ML-r2SCAN with hybrid band edges gives a-Zr$_{0.9}$Al$_{0.1}$O$_{1.19}$N$_{0.51}$ on a 4H-SiC substrate (remark: a learned potential made the glass; this method failed a lab check) an electron barrier of -0.26 eV.

ML-r2SCAN with hybrid band edges predicts that a-Be$_{0.6}$Dy$_{0.4}$O$_{1.03}$N$_{0.11}$ on a GaN substrate (remark: a learned potential made the glass; this method failed a lab check; 4f levels left out) has an electron barrier of 1.86 eV.

ML-r2SCAN with hybrid band edges predicts that amorphous Ti0.9Ta0.1O1.76N0.2 on GaN (remark: a learned potential made the glass; this method failed a lab check) has an electron barrier of 0.45 eV.

ML-r2SCAN with hybrid band edges gives a-Y$_{0.7}$Zr$_{0.3}$O$_{1.65}$ on a ML WSe$_{2}$ substrate (remark: a learned potential made the glass; this method failed a lab check) an electron barrier of 2.48 eV.

ML-r2SCAN with hybrid band edges gives a-Si$_{0.7}$Nd$_{0.3}$O$_{1.85}$ on a 4H-SiC substrate (remark: a learned potential made the glass; this method failed a lab check; 4f levels left out) an electron barrier of 2.15 eV.

ML-r2SCAN with hybrid band edges gives amorphous Si0.9Y0.1O1.95 on Si (remark: a learned potential made the glass; this method failed a lab check) an electron barrier of 2.86 eV.

ML-r2SCAN with hybrid band edges gives a-Ge$_{0.7}$Ti$_{0.3}$O$_{2}$ on a 4H-SiC substrate (remark: a learned potential made the glass; this method failed a lab check) an electron barrier of 0.48 eV.

ML-r2SCAN with hybrid band edges gives a-BaMgO$_{2}$ on a ML MoSe$_{2}$ substrate (remark: a learned potential made the glass; this method failed a lab check) an electron barrier of 2.98 eV.